Approximate values: calculated results with some random noise added.

Approximate r²SCAN puts the shift in band alignment of Si0.5Ge0.5 with respect to silicon for substitutional Pb on Ge or Si sites at the Si0.5Ge0.5/Si(001) interface (0.84×10¹⁴ per cm²) (remark: the alloy is an ordered stand-in) at about 0.00 eV.
In this work, the ΔE_c (In0.25Al0.75N relative to Al0.0625Ga0.9375N) for the Ga0.9375Al0.0625N–Al0.75In0.25N heterointerface, pseudomorphic on GaN(10−10) at the approximate HSE06 with spin–orbit coupling level is about 0.44 eV.
The predicted ΔE_c (CaTiO3 relative to InGaP2) for CaTiO3(001) grown on InGaP2(100) [zincblende (110)], using approximate r2SCAN+rVV10 with HSE06 band edges, is -0.76 eV.
As for Fdd2 Ag2O3(010) on P-4m2 InGaAs2(100) [zincblende (110)], the work of separation with approximate r2SCAN+rVV10 comes out at about 3.78 J/m^2.
The migration barrier ΔE_m in all three dimensions (upper limit) that approximate r²SCAN assigns to indium interstitial migration in ordered ferroelectric HfZrO4 (Pc, singly positive) is 2.15 eV.
The approximate HSE06 with spin–orbit coupling functional places the bulk-to-site segregation energy for Ga for Si in plane 1 (site 3, with 4 Ti and 2 Si as neighbours) at a contact of amorphous Ti0.50Si0.50 on Si, sample 6 at about -1.16 eV.
Approximate r2SCAN+rVV10 with HSE06 band edges puts the ΔE_c (HfS3 relative to WSi2N4) for a bilayer with HfS3 on top of WSi2N4 at about -1.70 eV.
The approximate HSE prediction for the pair binding energy (> 0 is attractive) for Fermi energy at mid-gap of the sulfur–nitrogen complex (S_Si–N_i) in diamond cubic Si (Fd-3m) is 2.20 eV.
Question: For the boron–hydrogen complex (B_Be–H_i) in bromellite (BeO), what is the metastable (2-/-) CTL above the VBM in approximate HSE? Answer: about 7.6 eV.
The pair binding energy (> 0 is attractive) for neutral defects for the calcium–fluorine complex (Ca_Hf–F_i) in m-HfO2 (remark: Ca_Hf–F_i(-1) can rearrange into a lower defect; the host may rearrange around Ca_Hf–F_i(-1); Ca_Hf–F_i can rearrange into a lower defect; the host may rearrange around Ca_Hf(0); the host may rearrange around F_i(0); F_i can rearrange into a lower defect), according to approximate HSE, is about 0.61 eV.
For the Ga0.875Al0.125As–Al0.75In0.25P heterointerface, pseudomorphic on GaP0.75Sb0.25(001), the approximate HSE06 with spin–orbit coupling ΔE_c (In0.25Al0.75P relative to Al0.125Ga0.875As) is about -0.22 eV.
The approximate HSE data give the pair binding energy (> 0 is attractive) for neutral defects for Ti on Al's site next to interstitial H in wurtzite AlN (P63mc) as 2.6 eV.
This section concerns Os(0001)/rhombohedral trifluoride-type AlF3(10−10), whose n-type SBH in approximate r2SCAN+rVV10 with HSE06 band edges is 2.93 eV.
Applied to Sb substituting for Si in plane 3 (site 4, 4 Si neighbors) at the a-Mo0.33Si0.67/Si interface, sample 2, approximate r2SCAN (Ansatz, on VASP's structure, spin orbit: False) gives the bulk-to-site segregation energy as -0.6 eV.
Method: approximate r²SCAN; property: 2D migration barrier in the (0 0 1) plane; structure: Au migration by the interstitial mechanism in GaN (P63mc, wurtzite, charge +1); value: 1.62 eV.
For the calcium–vacancy complex (Ca_Zr–Va_O) in baddeleyite (ZrO2), the (-/0) CTL above the VBM at the approximate r²SCAN level of theory is about 3.43 eV.
